Surrogate-model predictions

When a Cu2O (110)/Sr3BiN (110) stack is calculated with ML-predicted r²SCAN+rVV10, the ideal work of separation is 2.19 J/m². When a bcc W (110)/CaZrO3 (100) stack is calculated with ML-predicted r²SCAN+rVV10 (remark: this method failed a lab check: work of separation), the ideal work of separation is 2.21 J/m². We ran ML-predicted r²SCAN+rVV10 on a Be (0001)/BAs (110) stack (remark: this method failed a lab check: work of separation) and found that its ideal work of separation is 1.52 J/m². When a ScAl3 (111)/Ni2Si (001) stack is calculated with ML-predicted r²SCAN+rVV10, the ideal work of separation is 3.24 J/m². When an YGe (001)/Ba2Nb5O9 (001) stack is calculated with ML-predicted r²SCAN+rVV10, the ideal work of separation is 1.41 J/m². We ran ML-predicted r²SCAN+rVV10 on a Hf5Te4 (100)/Cu3Au (100) stack and found that its ideal work of separation is 1.58 J/m². We ran ML-predicted r²SCAN+rVV10 on a TiSb2 (110)/ZnSe (110) stack (remark: this method failed a lab check: work of separation) and found that its ideal work of separation is 0.81 J/m². We ran ML-predicted r²SCAN+rVV10 on Cmce CoGe2(110) on R-3m NaScO2(0001) (remark: this method failed a lab check: work of separation) and found that its ideal work of separation is 0.75 J/m².